Estimates, from a fitted model

For each compound: ML-estimated E_g [eV]; ML-estimated formation enthalpy [eV/atom]; ML-estimated linear thermal expansion coefficient [10⁻⁶/K]; ML-estimated Youngs modulus [GPa]; ML-estimated compression modulus [GPa]
FeNiBi₀.₁₅Mo₂.₈₅O₈ = 1.1 -1.8 8.1 160 156
As₄GeMn₃Zn = 1.0 -0.28 9.8 78 59
PPd6S5Cl = 1.4 -0.44 14.1 68 92
Cu₁.₆₇Al₀.₉Se₁.₃₃ = 2.0 -0.56 14.3 72 64
Sb₂Se₁.₀₅S₁.₉₅ = 1.3 -0.28 17.7 39 29.5
BaLu2SiSe6 = 2.3 -1.7 11.9 60 46.7
BaAg0.85Cu0.15Sb = 0.71 -0.80 16.1 70 43.5
Zn₀.₇₅In₂.₀₃₇Ga₀.₀₆₃Li₀.₂Te₄ = 1.3 -0.47 10.2 38 28.1
Ti₀.₉₈Al₀.₀₂O₂ = 3.2 -3.3 7.1 260 209
SiTe₄Zr [No. 36] = 0.77 -0.63 13.1 44 26.7
BeAs4 = 0.79 -0.16 9.2 100 58
Zn₀.₃Be₀.₇Se = 3.9 -0.9 8.3 110 79
Br₆HoNaRb₂ = 5.3 -2.1 34.7 22 16.1
Sr₃Bi₀.₈₄₈Nb₀.₂₁₂N₀.₉₇O₀.₀₅ = 0.76 -1.0 14.4 80 50
BeSe₀.₇₅Te₀.₂₅ = 3.3 -0.8 7.5 120 82
Dy₀.₄Yb₁.₆Ge₂O₇ = 3.9 -2.9 5.3 170 146
Bi₂Mn₂Yb = 0.18 -0.36 13.9 55 39.2
TlH₉Br₀.₂₄N₃Cl₂.₇₆ = 4.1 -0.50 31.8 17 15.6
BaS₆Zn₅ = 3.3 -1.3 10.5 79 60
PdMoWO6 = 1.0 -1.8 6.5 190 192
BiTe₃ = 0.16 -0.12 15.4 42 33.0
CdO₄Yb₂ = 4.1 -3.0 7.4 140 139
LiGa₀.₃₄In₀.₆₆Te₂ = 1.8 -0.70 10.1 31 29.2
In₀.₀₂Tl₀.₉₈F₃ = 4.0 -1.9 22.9 56 61